crystal & space group & case & method & remark & result \\
\hline
F6 O1 P1 Y1 & Cm, No. 8 & - & ML-HSE06+D3 & - & predicted band gap 8.43 eV \\
Cs3RbBr4 & Cmmm & - & ML-r2SCAN+rVV10 & - & hole effective mass m$_{h}$* 2.91 m₀ \\
Mo17 S36 Tc1 & Amm2, No. 38 & - & ML-r2SCAN+rVV10 & - & predicted band gap 0.20 eV \\
La7SbAs5 & Cmcm & - & ML-r2SCAN+rVV10 & - & predicted band gap 0.00 eV \\
CuAu(101) bonded to ZnF$_{2}$(100) (rutile type) & - & - & ML-r2SCAN+rVV10 with HSE06 band edges & - & electron injection barrier 1.44 eV \\
S6 Te6 Zr7 & R3, No. 146 & - & ML-r²SCAN & - & rigidity modulus 23.4 GPa \\
Cr3 K1 S5 & C2/m, No. 12 & sulfur hopping between interstitial positions, path: the easiest & ML-r2SCAN on a learned potential's paths & - & migration barrier 0.49 eV \\
Ga2SbP & I-42d & temperature: 300 & ML-r2SCAN+rVV10 & - & isotopically pure average lattice thermal conductivity at 300 K (r2SCAN, BTE) 30.0 W m-1 K-1 \\
C1 N1 Na1 Se1 & Pnma, No. 62 & - & ML-r²SCAN & without LO-TO splitting & ω$_{max}$(Γ) 2142 1/cm \\
Li4 Mn1 Ni3 O16 P4 & Pm, No. 6 & - & ML-r2SCAN+U & without LO-TO splitting & ω$_{max}$(Γ) 1137 1/cm \\
Ni6 V1 W1 & P$\bar{6}$m2, No. 187 & - & ML-r²SCAN & - & predicted band gap 0.00 eV \\
Rh(001) on ZrO2(110) (polar orthorhombic hafnia structure) & - & - & ML-r2SCAN+rVV10 with HSE06 band edges & - & electron injection barrier 2.59 eV \\